Surrogate-model predictions.

Compound	Space group	Functional	650 nm reflectance [%]
Mn3N (manganese nitride)	Cmcm	ML-r²SCAN	48.2
SmPd2Ge2 (samarium palladium germanide)	I4/mmm	ML-r²SCAN	54.9
intermetallic Ta4Hf3W2	C2/m	ML-r²SCAN	54.8
ZrPGaAl	Pmmm	ML-r²SCAN	56.2
intermetallic Ti4CrMg3	P4/mmm	ML-r²SCAN	56.9
Hf2Co3RhSi4	P-4m2	ML-r²SCAN	49.0
Ba3Rh2Sn4	C2/m	ML-r²SCAN	45.1
intermetallic Ba2MgLa	P4mm	ML-r²SCAN	59.0
PdNbPtCu	F-43m	ML-r²SCAN	50.8
intermetallic CuPt8W3	P3m1	ML-r²SCAN	62.4
Mg8Mn2Al5Ru	Cm	ML-r²SCAN	63.8
In4Cr8Al3Ca6H9	P1	ML-r²SCAN	46.3